A fitted model's guesses for possibly hypothetical materials (not first-principles results)

formula, space group, method, ΔEf [eV atom⁻¹]
Cr₂Cu₂Zn₃Sn, "P6₃/mmc, #194", ML-HSE06, 0.00
Ca₃Zn₃₃GeB₂, "P3̄m1, #164", ML-r²SCAN, -0.12
YHfRhCo, F-43m, ML-r²SCAN, -0.56
MgV₂O₆, "C2/m, #12", ML-r2SCAN+rVV10, -2.69
MoCu2C2, P-3m1, ML-r²SCAN, 0.19
CrIr₁₂Cu₃, "P4/mmm, #123", ML-r²SCAN, 0.01
GdCu₃, "Pm3̄m, #221", ML-r²SCAN, -0.05
Cu₂U₃O₈(CO₃)₂(OH)₂·4H₂O, "P1̄, #2", ML-r2SCAN+U+rVV10, -1.78
Ni₆CoZn, "P6̄m2, #187", ML-r²SCAN, -0.04
La6Pd2Ir, P-31m, ML-r2SCAN+rVV10, -0.54
InTe₂, "Pnnm, #58", ML-r2SCAN+rVV10, -0.25
Ca2(CN2)BrCl, Cm, ML-r²SCAN, -1.68
Al₆Cd₂CuNO₁₄, "P4bm, #100", ML-r²SCAN, -2.31
BaPt₁₉, "P4/mmm, #123", ML-r²SCAN, -0.09
La₄ZnInC₂, "P6̄m2, #187", ML-r²SCAN, -0.27
NaS₆F₅, "P1̄, #2", ML-r2SCAN+rVV10, -1.25
Li₂CrVO₄, "C222₁, #20", ML-r2SCAN+U, -2.41
Sr₂CaHf₄Fe₁₄Ni₄, "P4̄m2, #115", ML-r2SCAN+rVV10, -0.03
Sr₂ZnGe₃(AsO₄)₆, "P1, #1", ML-r²SCAN, -1.75
Y₆Pt₂SbSe₃, "C2/m, #12", ML-r²SCAN, -1.67
V4GaAl4, I4/mmm, ML-r²SCAN, -0.28
YPdAg, P3m1, ML-r²SCAN, -0.59
Rb₂MgTe₃O₁₂, "R3̄m, #166", ML-r²SCAN, -1.41
Y₄NiSi₈, "Pmm2, #25", ML-r²SCAN, -0.64
AcGaMoO₆, "P1, #1", ML-r²SCAN, -2.62
MnZn₆Si₂, "P6̄2m, #189", ML-r²SCAN, 0.06
Mn3Ir2, I4/mmm, ML-GGA-PBEsol, -0.09
Na₂HfBr₆, "P3̄1m, #162", ML-r2SCAN+rVV10, -1.69
CsCuSe₂, "C2/c, #15", ML-r2SCAN+rVV10, -0.69
RuW₇S₁₆, "Amm2, #38", ML-r²SCAN, -0.82
La₂RhZn, "P2₁/m, #11", ML-r²SCAN, -0.55
Sc₈SnBi₅, "I4̄, #82", ML-r²SCAN, -0.74